Estimates for ideal, clean interfaces

surrogate r²SCAN+rVV10 predicts that tantalum nitride (11-20) (P-62m) covered by Ru<sub>2</sub>Si(010) (Pnma) has a work of interfacial separation of 3 J/m^2.
surrogate r²SCAN+rVV10 predicts that RbHoO<sub>2</sub>(10-11) (R-3m) covered by lanthanum(0001) (P6<sub>3</sub>/mmc) (remark: this method failed a lab check: work of separation) has a work of interfacial separation of 1.1 J/m^2.
surrogate r²SCAN+rVV10 predicts that Pm-3m VIr3(111) on Cmc21 Si2N2O(110) (remark: this method failed a lab check: work of separation) has a work of interfacial separation of 2.6 J/m^2.
surrogate r²SCAN+rVV10 gives zinc chromite (100) (Fd-3m) covered by TmTl(100) (Pm-3m) (remark: this method failed a lab check: work of separation) a work of interfacial separation of 4.3 J/m^2.
surrogate r²SCAN+rVV10 gives cesium fluoride (110) (Fm-3m) covered by magnesium silicon arsenide (101) (I-42d) a work of interfacial separation of 0.9 J/m^2.
surrogate r²SCAN+rVV10 predicts that BaPdS<sub>2</sub>(110) (Cmcm) covered by lithium(110) (Im-3m) (remark: this method failed a lab check: work of separation) has a work of interfacial separation of 1.7 J/m^2.
surrogate r²SCAN+rVV10 predicts that Cmcm YSi(010) on I-42d CdSnP2(110) (remark: this method failed a lab check: work of separation) has a work of interfacial separation of 1.7 J/m^2.
surrogate r²SCAN+rVV10 predicts that SrCaGe(001) (Pnma) covered by chromium(111) (Im-3m) (remark: this method failed a lab check: work of separation) has a work of interfacial separation of 1.6 J/m^2.
surrogate r²SCAN+rVV10 gives indium monotelluride (110) (Fm-3m) covered by chromium aluminum carbide (0001) (P6<sub>3</sub>/mmc) a work of interfacial separation of 2.6 J/m^2.
surrogate r²SCAN+rVV10 gives cesium dichloroiodide (01-12) (R-3m) covered by boron subphosphide (01-12) (R-3m) a work of interfacial separation of 1.7 J/m^2.
surrogate r²SCAN+rVV10 predicts that Fm-3m Ir(110) on R-3m Sr2NI(0001) (remark: this method failed a lab check: work of separation) has a work of interfacial separation of 0.8 J/m^2.
surrogate r²SCAN+rVV10 gives tetrapalladium sulfide (001) (P-42<sub>1</sub>c) covered by lanthanum monotelluride (100) (Fm-3m) a work of interfacial separation of 2.7 J/m^2.